Values estimated by a neural network for real and hypothetical materials:

1. GaN (11-20) (P63mc) covered by Zn2PN3 (100) (Cmc21): ML-r2SCAN+rVV10 with HSE06 band edges barrier height for holes going from Zn2PN3 to GaN -0.5 eV